Estimates, from a fitted model

For each compound: ML-estimated formation enthalpy [eV/atom]; ML-estimated bulk modulus [GPa]; ML-estimated Debye temperature θ_D [K]
Na3MoN3: -0.47 49.5 389
Ce4Ni3: -0.34 42.8 157
CeC2O6 (C2/m): -2.2 46.3 333
La16Co2Ge11: -0.8 58 231
Rb2NaPrCl6: -2.4 19.3 191
BaCaTa2H2O8: -2.8 89 377
SGdO4: -2.7 90 395
MgAs2: -0.41 41.1 267
Ho6Mo: -0.04 47.5 183
GdSnBO5: -2.8 157 469
Cs3AlO3: -2.2 36.1 193
SrAlSiO4F: -3.6 121 596
CoClS: -0.73 33.9 271
La0.9Nd0.1I3: -1.8 24.3 142
Zr3Ag15MoPt: -0.08 123 233
Pr4N3: -1.4 91 278
Pb1.59Pt0.41: -0.16 56 129
MnAg: 0.02 83 266
KN: -0.13 21.1 258
F15Fe3K3La: -3.1 45.0 326
CSO5: -1.3 21.2 380
GeZn2: -0.04 71 321
LaMo8: 0.07 196 343
Li2SO3: -2.0 37.4 456
Hg7Br2O3: -0.42 39.0 120
CsSn2BO6: -2.2 127 419
Tb4Co11In20: -0.24 96 275
CsGaH4: -0.25 9.2 161
BePt2: -0.49 242 303
MnSi0.92Al0.08: -0.35 171 664
caesium tungstate: -2.4 22.3 155
MgGe3Pt10: -0.46 209 250